At the ML-RPBE level, AgZr6Hf2Sb4(001) surface (P4mm, no. 99) shows an adsorption energy of N by RPBE of -0.26 eV.
According to ML-HSE06 hybrid DFT, Li6CdCl8 (Fm-3m) has a predicted band gap of 5.79 eV.